Estimated by a model fitted to DFT

trigonal MgBe₂N₂(0001) on top of rhombohedral CaPtF₆(01-12) by ML-predicted r²SCAN+rVV10 -> interfacial work of separation 0.88 J/m2
C49 ZrSi₂(001) on top of hexagonal MgTe(10-10) by ML-predicted r²SCAN+rVV10 (remark: this method failed a lab check: work of separation) -> interfacial work of separation 0.84 J/m2
Pm-3n Nb3Ge(110) on P-6m2 WN(10-10) by ML-predicted r²SCAN+rVV10 -> interfacial work of separation 3.39 J/m2
trigonal HfTe₂(0001) on top of rhombohedral KHoS₂(0001) by ML-predicted r²SCAN+rVV10 (remark: this method failed a lab check: work of separation) -> interfacial work of separation 0.28 J/m2
Ca(001) on B-ended AlB2(0001) (aluminium diboride structure) by ML-predicted r²SCAN+rVV10 (remark: this method has passed no lab check, and failed one on pairs that react) -> interfacial work of separation 2.8 J/m2
Pm-3m ScPd3(100) on Fm-3m Al(110) by ML-predicted r²SCAN+rVV10 -> interfacial work of separation 3.53 J/m2
P6422 TaSi2(0001) on P21 Te2O5(100) by ML-predicted r²SCAN+rVV10 (remark: this method failed a lab check: work of separation) -> interfacial work of separation 3.16 J/m2
tetragonal TiAlN₂(110) [rock salt (100)] on top of brownmillerite Ba₂In₂O₅(100) by ML-predicted r²SCAN+rVV10 (remark: this method failed a lab check: work of separation) -> interfacial work of separation 2.4 J/m2
orthorhombic IrGe(001) on top of CsCl-type TbZn(100) by ML-predicted r²SCAN+rVV10 -> interfacial work of separation 3.74 J/m2
I4/mcm Nb5Si3(100) on P42/n Nb3Si(100) by ML-predicted r²SCAN+rVV10 -> interfacial work of separation 5 J/m2
C49 ZrSi₂(021) on top of delafossite PtCoO₂(01-12) by ML-predicted r²SCAN+rVV10 -> interfacial work of separation 2.49 J/m2
Fd-3m ZrMo2(110) on P6/mmm LaGa2(0001) by ML-predicted r²SCAN+rVV10 -> interfacial work of separation 3.68 J/m2